Machine-learning estimates, not calculations

| compound | space group | system | functional | remark | result |
|---|---|---|---|---|---|
| wurtzite AlN | P63mc | interstitial Cl next to interstitial N | estimated HSE06 | - | pair binding energy (positive = bound) for Fermi energy at mid-gap 2.11 eV |
| bixbyite scandium oxide | #206 | W interstitial migration, charge state 0 | ML-estimated r2SCAN | - | migration barrier 2.28 eV |
| zincblende SiGe | - | C-Ga pair (Cᵢ–Ga_Ge), ordered alloy phase | surrogate HSE06 | - | pair binding energy (positive = bound) for Ga_Ge′ + Cᵢ• ⇌ (Ga_Ge-Cᵢ)× 0.77 eV |
| diamond (carbon) | - | Mn-Cu pair (Mnᵢ–Cuᵢ) | ML-HSE06 | - | pair binding energy (positive = bound) for Fermi energy at the valence band edge -1.17 eV |
| ZnTe | F-43m | As migration by the vacancy mechanism, zinc-blende, on Te's site, paired with a vacancy of Te, charge +2 | ML-estimated r2SCAN | - | migration barrier 1.41 eV |
| zincblende gallium arsenide | - | Y-Cu pair (Y_Ga–Cu_Ga) | ML-predicted HSE06 | shallow levels aren't counted | (−1/−2) thermodynamic transition level below the conduction band edge 0.84 eV |
| monoclinic hafnium oxide | - | Y-P pair (Y_Hf–P_O) | surrogate HSE06 | - | pair binding energy (positive = bound) for P_O••••••• + Y_Hf′ ⇌ (P_O-Y_Hf)•••••• 1.8 eV |
| monoclinic zirconia | - | In-As pair (In_Zr–As_O) | ML-HSE06 | - | pair binding energy (positive = bound) for Fermi level at the host's own trapped hole's level 1.3 eV |
| InGaZnO₄ (IGZO) | #10 | Re-Li pair (Re_Ga–Li_Zn), ordered alloy phase | ML-HSE06 | - | pair binding energy (positive = bound) for Fermi energy at the valence band edge 0.62 eV |
| α-Al2O3 | R-3c | Mn on Al's site next to interstitial Cu | surrogate HSE06 | shallow levels aren't counted | (0/−1) thermodynamic transition level above the valence band edge 6.79 eV |
| zincblende zinc selenide | #216 | Cu-Fe pair (Cuᵢ–Fe_Zn) | ML-predicted HSE06 | - | pair binding energy (positive = bound) for Fe_Zn× + Cuᵢ′ ⇌ (Fe_Zn-Cuᵢ)′ 0.3 eV |
| rhombohedral LaAlO3 | R-3c | F on O's site next to I on O's site | ML-predicted HSE06 | - | pair binding energy (positive = bound) for F_O• + I_O• ⇌ (F_O-I_O)•• 0.14 eV |
| bixbyite indium oxide | #206 | N interstitial migration, charge state -3 | surrogate r2SCAN | - | migration barrier 2.09 eV |
| 2H-tungsten disulfide | - | Zr-Y pair (Zr_W–Y_W) | estimated HSE06 | shallow levels aren't counted | (−2/−3) thermodynamic transition level above the valence band edge 1.28 eV |
| zincblende gallium phosphide | #216 | Mn interstitial migration, charge state +1 | ML-estimated HSE06 | - | migration barrier 0.58 eV |
| α-gallium nitride | - | W-Sn pair (W_Ga–Sn_Ga) | ML-HSE06 | - | pair binding energy (positive = bound) for Sn_Ga• + W_Ga• ⇌ (Sn_Ga-W_Ga)•• -0.35 eV |
| 2H-MoS2 | P63/mmc | F on S's site next to P on Mo's site | ML-estimated HSE06 | shallow levels aren't counted | (0/−1) thermodynamic transition level above the valence band edge 1.15 eV |
| fluorite ceria | - | W-Si pair (W_Ce–Si_O) | ML-predicted HSE06 | shallow levels aren't counted | (−2/−3) thermodynamic transition level above the valence band edge 3.51 eV |
| rutile (titanium dioxide) | - | interstitial vanadium paired with a Ti interstitial | estimated HSE06 | - | pair binding energy (positive = bound) for Tiᵢ•• + vanadiumᵢ• ⇌ (Tiᵢ-vanadiumᵢ)••• 0.68 eV |
| diamond cubic silicon | #227 | Fe-Se pair (Feᵢ–Se_Si) | ML-estimated HSE06 | - | pair binding energy (positive = bound) for Se_Si• + Feᵢ• ⇌ (Se_Si-Feᵢ)•• 0.16 eV |
| alpha-SnO | P4/nmm | F on O's site next to interstitial Mn | surrogate HSE06 | - | pair binding energy (positive = bound) for Fermi energy at the conduction band edge -0.14 eV |
| α-quartz silica | #154 | vacancy-O pair (V_Si–O_Si) | ML-HSE06 | - | pair binding energy (positive = bound) for O_Si′ + V_Si′′ ⇌ (O_Si-V_Si)′′′ 2 eV |
| C-type yttrium oxide | - | Ti-Sn pair (Ti_Y–Sn_Y) | surrogate HSE06 | - | pair binding energy (positive = bound) for Sn_Y′ + Ti_Y′ ⇌ (Sn_Y-Ti_Y)′′ 0.17 eV |
| rutile germanium dioxide | #136 | N-Mo pair (N_O–Mo_Ge) | ML-HSE06 | shallow levels aren't counted | (+2/+1) thermodynamic transition level above the valence band edge 0.55 eV |